Surrogate-model predictions

Task: estimate the estimated HSE06 result for tin on the silicon site complexed with a vacant silicon site in alpha-quartz silicon dioxide.
Answer: pairing energy for (Sn$_\text{Si}$-Va$_\text{Si}$)$^{+}$ formed from Sn$_\text{Si}^{0}$ + Va$_\text{Si}^{0}$ + h⁺ (positive = bound) 2.55 eV

Q: What does ML-predicted HSE06 give for gallium on the molybdenum site complexed with niobium on the molybdenum site in molybdenite (molybdenum disulphide) (space group P6$_3$/mmc)?
A: The pairing energy for (Ga$_\text{Mo}$-Nb$_\text{Mo}$)$^{0}$ formed from Ga$_\text{Mo}^{0}$ + Nb$_\text{Mo}^{-}$ + h⁺ (positive = bound) is 0.16 eV.

Q: What does ML-HSE06 give for Be on Hf's site next to N on O's site in monoclinic HfO2 (space group P21/c)?
A: The pairing energy for Fermi level at the host's own trapped hole's level (positive = bound) is 2.95 eV.

Q: What does estimated HSE06 give for Ti on W's site next to interstitial C in 2H-WSe2 (space group P63/mmc)?
A: The pairing energy for E$_F$ at midgap (positive = bound) is 2.17 eV.

Task: estimate the ML-predicted HSE06 result for W on Zr's site next to interstitial Be in monoclinic ZrO2 (space group P21/c).
Answer: pairing energy for (W$_\text{Zr}$-Be$_\text{i}$)$^{-}$ formed from W$_\text{Zr}^{-}$ + Be$_\text{i}^{0}$ (positive = bound) 0.64 eV

Task: estimate the surrogate HSE06 result for substitutional tellurium complexed with a vacancy in Ge (germanium).
Answer: pairing energy for (Te$_\text{Ge}$-Va$_\text{Ge}$)$^{2-}$ formed from Te$_\text{Ge}^{2+}$ + Va$_\text{Ge}^{4-}$ (positive = bound) 2.7 eV

Task: estimate the ML-estimated HSE06 result for tin on the gallium site complexed with a vacant indium site in CuAu-I ordered GaInAs$_2$ (space group P-4m2) (ordered alloy).
Answer: pairing energy for (Sn$_\text{Ga}$-Va$_\text{In}$)$^{-}$ formed from Sn$_\text{Ga}^{+}$ + Va$_\text{In}^{2-}$ (positive = bound) 0.68 eV

Task: estimate the ML-estimated HSE06 result for Li on Zr's site next to Sr on Hf's site in HfZrO4 (space group Pc) (an ordered alloy).
Answer: pairing energy for neutral defects (positive = bound) 1.65 eV

Q: What does estimated HSE06 give for interstitial Cl next to interstitial Fe in diamond cubic Si (space group Fd-3m)?
A: The pairing energy for neutral defects (positive = bound) is 0.7 eV.

Task: estimate the estimated HSE06 result for chlorine on the oxygen site complexed with phosphorus on the gallium site in beta-gallium(III) oxide (space group C2/m).
Answer: pairing energy for Fermi level at the host's own trapped hole's level (positive = bound) -1.14 eV

Task: estimate the ML-estimated HSE06 result for chlorine on the nitrogen site complexed with a beryllium interstitial in GaN (gallium(III) nitride).
Answer: pairing energy for (Cl$_\text{N}$-Be$_\text{i}$)$^{4+}$ formed from Cl$_\text{N}^{2+}$ + Be$_\text{i}^{2+}$ (positive = bound) -1.74 eV

Task: estimate the estimated HSE06 result for lanthanum on the boron site complexed with a chlorine interstitial in c-boron nitride.
Answer: pairing energy for (La$_\text{B}$-Cl$_\text{i}$)$^{2+}$ formed from La$_\text{B}^{+}$ + Cl$_\text{i}^{+}$ (positive = bound) 0.35 eV